amorphous Si94Ir6 at 2.326 g/cm³ was studied in ML-r²SCAN+rVV10 (remark: a learned potential made the glass), where its formation energy equals 0.2 eV/atom.
amorphous Si79Sr12K6P3 oxide was studied in ML-r²SCAN+rVV10 (remark: a learned potential made the glass), where its formation energy equals -3.0 eV/atom.
Within ML-r²SCAN+rVV10, amorphous 70.2ZrO$_{2}$·16.7Ta$_{2}$O$_{5}$·10.7SiO$_{2}$·2.4Nb$_{2}$O$_{5}$ (remark: a learned potential made the glass) is found to have a formation energy of -3.4 eV/atom.
amorphous Si$_{8}$Te$_{6}$Se$_{86}$ was studied in ML-r²SCAN+rVV10 (remark: a learned potential made the glass), where its formation energy equals 0.0 eV/atom.